All results below come from a machine-learned surrogate that estimates what the named method would give; none is a calculation or measurement. Some random noise has been added.

Note that the ML-estimated r2SCAN segregation energy (final minus initial energy as the dopant leaves the semiconductor interior for the best interface site) for Hf5Ge3 (Mn5Si3 type) on Si(001) with the Pt_i defect at the interface (remark: an idealized interface) is -2.7 eV.
The interface segregation energy (referenced to the dopant inside the semiconductor, negative if the best interface site attracts it) that ML-estimated r2SCAN assigns to Te occupying one Si site at the Si(001) face beneath a layer of Cd (hcp) (remark: an idealized interface) is -2.40 eV.
Turning to interstitial Li at the Mg/Si(110) interface (remark: an idealized interface), the ML-estimated r2SCAN interface segregation energy (referenced to the dopant inside the semiconductor, negative if the best interface site attracts it) amounts to -0.5 eV.
ML-estimated r2SCAN puts the dopant segregation energy (positive if the dopant prefers the semiconductor interior to every interface site) for the Ag3Sn/Ge(001) interface with a single Bi atom replacing Ge (remark: an idealized interface) at about -1.4 eV.
For Al at a site normally held by Si at the plane of contact between amorphous Al2Hf2O7 and Si(001) (remark: an idealized interface; a learned potential made the glass), ML-estimated r2SCAN gives the segregation energy (final minus initial energy as the dopant leaves the semiconductor interior for the best interface site) as -1.2 eV.
With ML-estimated r2SCAN, the segregation energy for substitutional C on the Si site at the interface that Si3Ge(001) forms with amorphous Y2Zr2O7 (remark: an idealized interface; a learned potential made the glass) is -0.9 eV.
Next is interstitial Na at the boundary between Si(001) and a film of ScPd3 (remark: an idealized interface), where ML-estimated r2SCAN puts the interface segregation energy (lowest-energy interface site minus semiconductor bulk site) at -0.62 eV.
Within the ML-estimated r2SCAN approximation, the segregation energy (energy change on moving the dopant from inside the semiconductor to its most stable interface site) for interstitial Cr at the plane of contact between Pt3In and Si(110) (remark: an idealized interface) takes the value -1.9 eV.
The energy of segregation (dopant at the optimal interface site minus dopant in the semiconductor) for the Zr_i defect sitting between the Ca5Si3 (relaxed from COD 1525743) film and the Ge(111) surface (remark: an idealized interface), according to ML-estimated r2SCAN, is -1.75 eV.
